{"formula": "Sr2Ir5Ge4 (strontium iridium germanide)", "sg": "Fmmm", "xc": "ML-r²SCAN", "lowest plasmon frequency [eV]": 16}
{"formula": "Cs2Ba3Au18", "sg": "R-3m", "xc": "ML-r2SCAN+rVV10", "lowest plasmon frequency [eV]": 9}
{"formula": "La-Al-Ag compound LaAlAg2", "sg": "R3m", "xc": "ML-r²SCAN", "lowest plasmon frequency [eV]": 11}
{"formula": "Ho9Mg3ZnCo3P28", "sg": "Cmcm", "xc": "ML-r²SCAN", "lowest plasmon frequency [eV]": 18}
{"formula": "Au16 Ba2 Bi1 Pd3 Se18", "sg": "I4/mmm", "xc": "ML-r2SCAN+rVV10", "lowest plasmon frequency [eV]": 15}
{"formula": "Ta-Mo-Rh compound Ta3Mo2Rh", "sg": "P4/mmm", "xc": "ML-r²SCAN", "lowest plasmon frequency [eV]": 16}
{"formula": "Bi-Ir-Pd-Rh compound Bi16IrPd8Rh3", "sg": "Amm2", "xc": "ML-r²SCAN", "lowest plasmon frequency [eV]": 15}
{"formula": "Er-Mg-Sn-Au compound ErMgSn3Au3", "sg": "Pmm2", "xc": "ML-r²SCAN", "lowest plasmon frequency [eV]": 13}
{"formula": "Ta-W-Ru compound Ta4W3Ru", "sg": "Pmmm", "xc": "ML-r²SCAN", "lowest plasmon frequency [eV]": 22}
{"formula": "Hf3Tl3InSb2", "sg": "P-62m", "xc": "ML-r²SCAN", "lowest plasmon frequency [eV]": 14}
{"formula": "As3 Ba1 Rh6 Si1", "sg": "P-6m2", "xc": "ML-r²SCAN", "lowest plasmon frequency [eV]": 18}
{"formula": "Hf2MoC3", "sg": "Pnma", "xc": "ML-r²SCAN", "lowest plasmon frequency [eV]": 21}
{"formula": "Sc6Ag5Cu", "sg": "Cmmm", "xc": "ML-r²SCAN", "lowest plasmon frequency [eV]": 11}
{"formula": "C1 In2 N1 Sc4", "sg": "P-3m1", "xc": "ML-r²SCAN", "lowest plasmon frequency [eV]": 13}
{"formula": "MoFeB4 (molybdenum iron boride)", "sg": "P6/mmm", "xc": "ML-r²SCAN", "lowest plasmon frequency [eV]": 24}
{"formula": "Rh-Pd-Al compound Rh3PdAl4", "sg": "P4/mmm", "xc": "ML-r²SCAN", "lowest plasmon frequency [eV]": 20}
{"formula": "Ca-Ta-Ni compound CaTa2Ni4", "sg": "P4/mmm", "xc": "ML-r²SCAN", "lowest plasmon frequency [eV]": 14}
{"formula": "Er-Rh-In compound ErRhIn", "sg": "P-62m", "xc": "ML-r²SCAN", "lowest plasmon frequency [eV]": 13}
{"formula": "Mn2CoGe (manganese cobalt germanide)", "sg": "P4/mmm", "xc": "ML-r²SCAN", "lowest plasmon frequency [eV]": 18}
{"formula": "TiIr4NiZn2", "sg": "P4/mmm", "xc": "ML-r²SCAN", "lowest plasmon frequency [eV]": 19}
{"formula": "Al3 Sb5", "sg": "Cmmm", "xc": "ML-r²SCAN", "lowest plasmon frequency [eV]": 16}
{"formula": "V-Cr-Ru compound V3Cr2Ru3", "sg": "Immm", "xc": "ML-r²SCAN", "lowest plasmon frequency [eV]": 11}
{"formula": "Cu1 Pd3 S2 Sn4", "sg": "P-4m2", "xc": "ML-r²SCAN", "lowest plasmon frequency [eV]": 15}
{"formula": "Y-Fe-Al compound Y2Fe2Al3", "sg": "C2/m", "xc": "ML-r²SCAN", "lowest plasmon frequency [eV]": 15}
{"formula": "Sr-Nb-Bi compound SrNbBi", "sg": "P4/nmm", "xc": "ML-r2SCAN+rVV10", "lowest plasmon frequency [eV]": 14}
{"formula": "V3Zr3CuTe2 (vanadium zirconium copper telluride)", "sg": "P-62m", "xc": "ML-r²SCAN", "lowest plasmon frequency [eV]": 18}
{"formula": "TaNbNiPd", "sg": "P4mm", "xc": "ML-r²SCAN", "lowest plasmon frequency [eV]": 14}
{"formula": "Zr-Cu compound Zr2Cu3", "sg": "P4/nmm", "xc": "ML-r²SCAN", "lowest plasmon frequency [eV]": 14}
{"formula": "BaPtSb3 (barium platinum antimonide)", "sg": "Pmn21", "xc": "ML-r2SCAN+rVV10", "lowest plasmon frequency [eV]": 12}
{"formula": "MgSbCd", "sg": "Pmn21", "xc": "ML-r²SCAN", "lowest plasmon frequency [eV]": 12}
{"formula": "La3Ni2Pt2Si4", "sg": "Immm", "xc": "ML-r²SCAN", "lowest plasmon frequency [eV]": 14}
{"formula": "Ca-Pt-Zn-Sn compound Ca2Pt4Zn3Sn", "sg": "P-4m2", "xc": "ML-r²SCAN", "lowest plasmon frequency [eV]": 12}